1. Fe3Rh3Pt2(102) surface in P4/mmm, no. 123: an ML model of the study of adsorption in HSE06+D4 (starting from r2SCAN's structures) HSE06-D4 adsorption energy of H2O -0.72 eV